Estimated by a model fitted to DFT

{"formula": "hexagonal La2O3", "case": "Sn occupying one La site next to one In atom in place of a host La atom", "xc": "surrogate HSE06", "remark": "shallow levels aren't counted", "thermodynamic -1/-3 level above the valence band [eV]": 4.72}
{"formula": "bixbyite In2O3", "case": "single H interstitial directly beside Re on the In sublattice", "xc": "surrogate HSE06", "remark": "shallow levels aren't counted", "transition level above valence band (+4/+3) [eV]": 1.54}
{"formula": "bulk hexagonal BN", "case": "O on N's site next to Sc on B's site", "xc": "ML-HSE06", "remark": "shallow levels aren't counted", "position of the +1/0 level above the VBM [eV]": 3.57}
{"formula": "wurtzite AlN", "sg": "P63mc", "case": "nearest-neighbor pair of tellurium in place of one nitrogen atom and sodium replacing an aluminum atom", "xc": "surrogate HSE06", "remark": "shallow levels aren't counted", "E(0/-1) − E_VBM [eV]": 2.26}
{"formula": "diamond (C)", "case": "B on C's site next to Si on C's site", "xc": "surrogate HSE06", "remark": "shallow levels aren't counted", "ε(+1/0) above the valence band maximum [eV]": 0.29}
{"formula": "monoclinic ZrO2", "case": "nearest-neighbor pair of a Co atom at an interstitial site and Mg on the Zr site", "xc": "ML-predicted HSE06", "remark": "shallow levels aren't counted", "transition level above valence band (0/-1) [eV]": 3.26}
{"formula": "c-Si", "case": "Ca on Si's site next to interstitial Mn", "xc": "surrogate HSE06", "remark": "shallow levels aren't counted", "(+2/+1) level measured from the valence band maximum [eV]": 0.07}
{"formula": "rutile GeO2", "case": "complex of a Ga_Ge substitution and Na substituting for Ge", "xc": "ML-estimated HSE06", "remark": "shallow levels aren't counted", "transition level for -3/-4 relative to the VBM [eV]": 2.35}
{"formula": "zinc-blende ZnSe", "case": "Ga_Se-Co_i complex", "xc": "surrogate HSE06", "remark": "shallow levels aren't counted", "thermodynamic +1/0 level above the valence band [eV]": 0.93}
{"formula": "MgO", "sg": "Fm-3m", "case": "interstitial Fe atom next to the Cu_i defect", "xc": "ML-estimated HSE06", "remark": "shallow levels aren't counted", "ε(+4/+3) above the valence band maximum [eV]": 1.69}
{"formula": "α-Al2O3", "case": "1NN complex of Fe substituting for Al with one Li atom in place of a host Al atom", "xc": "ML-HSE06", "remark": "shallow levels aren't counted", "thermodynamic -1/-2 level above the valence band [eV]": 2.14}
{"formula": "wurtzite BeO", "case": "In_Be-V_O pair", "xc": "ML-HSE06", "remark": "shallow levels aren't counted", "(0/-1) level measured from the valence band maximum [eV]": 7.1}